ML estimates for known or invented materials (not first-principles results).

When MgZr(SO4)3 (R3c) is calculated with ML-HSE06, the formation energy is -2.04 eV/atom.